Short answer: ML-estimated formation enthalpy of YPd is -0.81 eV/atom. At ambient conditions the ML-estimated band gap E_g of PdSF is 1.59 eV. We take the ML-estimated formation enthalpy per atom of Cd2Pd6Sc6Se23 to be -1.00 eV/at.. BaRu0.94Nb0.06O3 is associated with an ML-estimated energy gap of 0.09 eV. Under ambient conditions, Ba2ZnTeO6 has an ML-estimated bandgap of 3.82 eV. The ML-estimated formation energy of Yb6Bi4W4O27 is -2.69 eV/atom at ambient temperature. By comparison, the ML-estimated volume per atom of Er3Si4Ni29B10 is 10.55 Å³/atom. AlC4SnV6 is known to have a room-temperature ML-estimated Young modulus of 322 gigapascals.